Predictions of a model fitted to DFT for known or invented materials (not calculations).

Formula	Symmetry	Theory	Surface energy [J/m2]
HfSiO₄ (110) surface	Pbcn	ML-r2SCAN+rVV10	1.7